crystal  functional  remark  density (d) [g/cm3]
amorphous Hf77Ti14Zr9 oxide  ML-r²SCAN+rVV10  a learned potential made the glass  8.44
amorphous Sc22Si56S22  ML-r²SCAN+rVV10  a learned potential made the glass  3.24
amorphous Lu57Si31B12 oxynitride with 50% N  ML-r²SCAN+rVV10  a learned potential made the glass  7.01
Al₂₈Mg₁₁.₃Si₂.₅O₅₈.₂ glass  ML-r²SCAN+rVV10  a learned potential made the glass  3.02